| Formula | Symmetry | Theory | Predicted VBM–CBM gap [eV] |
|---|---|---|---|
| Ba4Lu2O7 | Iba2 | ML-HSE06 hybrid DFT | 3.7 |